Estimates for ideal, clean interfaces

Within surrogate r2SCAN+rVV10, cubic TiW (100) [bcc (100)] on top of hexagonal SrPd₅ (101̄0) is found to have a work per unit area to separate the interface into two free surfaces of 4.8 J/m^2. Within surrogate r2SCAN+rVV10, α-SeO₂ (100) on top of β-TeO₃ (0001) is found to have a work per unit area to separate the interface into two free surfaces of 0.8 J/m^2. orthorhombic SrSn (010) on top of chalcopyrite CuBS₂ (103) was studied in surrogate r2SCAN+rVV10 (remark: this method failed a lab check: work of separation), where its work per unit area to separate the interface into two free surfaces equals 1 J/m^2. Within surrogate r2SCAN+rVV10, Fd-3m LuIr2(110) on Im-3m Fe(111) is found to have a work per unit area to separate the interface into two free surfaces of 4.2 J/m^2. cubic Pd₃Sn (100) on top of hexagonal CuScO₂ (112̄2) was studied in surrogate r2SCAN+rVV10 (remark: this method failed a lab check: work of separation), where its work per unit area to separate the interface into two free surfaces equals 1.8 J/m^2. tetragonal W₅Si₃ (110) on top of α-Al (110) was studied in surrogate r2SCAN+rVV10, where its work per unit area to separate the interface into two free surfaces equals 3.3 J/m^2. Mn5Si3-type Y₅Si₃ (101̄0) on top of orthorhombic Nb₂C (100) was studied in surrogate r2SCAN+rVV10, where its work per unit area to separate the interface into two free surfaces equals 3.4 J/m^2. Within surrogate r2SCAN+rVV10, CuAu(101) on MoC(10−10) (tungsten carbide structure) (remark: this method has passed no lab check, and failed one on pairs that react) is found to have a reversible work per unit area to separate the interface into two free surfaces of 2.9 J/m^2. tetragonal Hf₃Si₂ (110) on top of orthorhombic P₂O₅ (100) was studied in surrogate r2SCAN+rVV10 (remark: this method failed a lab check: work of separation), where its work per unit area to separate the interface into two free surfaces equals 1 J/m^2. Within surrogate r2SCAN+rVV10, tetragonal Y₂Ge₂O₇ (001) on top of monoclinic HgCdO₂ (111̄) is found to have a work per unit area to separate the interface into two free surfaces of 1.3 J/m^2. Within surrogate r2SCAN+rVV10, P-3m1 TiSe2(0001) on P42/ncm AuI(001) (remark: this method failed a lab check: work of separation) is found to have a work per unit area to separate the interface into two free surfaces of 0.3 J/m^2. Within surrogate r2SCAN+rVV10, cubic ZrB₁₂ (110) on top of tetragonal TiAl₃ (112) is found to have a work per unit area to separate the interface into two free surfaces of 3.6 J/m^2.